Estimates, from a fitted model

For each compound: ML-estimated bulk modulus B [GPa]; ML-estimated rigidity modulus [GPa]; ML-estimated nanoindentation hardness [GPa]
BiCO₃F is 65, 31.6, 2.79
YNiOBi is 90, 31.8, 3.71
Al₂Co₃C₃O₁₂ is 135, 71, 7.3
Mg₃Sb₁.₉₆As₀.₀₄ is 38.8, 15.8, 0.65
P4Cl2O5 (P21/c) is 10.3, 8.0, 1.62
Rb₂Ge₃Co₄O₁₁ is 68, 30.7, 5.6
In₁.₈₄K₀.₁₆Se₃ is 30.7, 13.2, 1.72
BaSe₂.₉₉Te₀.₀₁ is 34.5, 20.5, 1.78
BaPtF4 is 52, 14.8, 2.16
Ge₄Pd is 103, 39.1, 4.31
SrIrAl₅ is 85, 53, 6.0
Gd₃O₄F is 133, 65, 6.5
Tb₂SnSi₂ is 76, 44.0, 3.82
YbB₁₀.₂N₁.₈ is 200, 149, 27.7
Ru₀.₂₆₄Ir₀.₀₆₆VSe₂ is 70, 33.0, 4.00
TbTeI is 21.7, 12.8, 1.36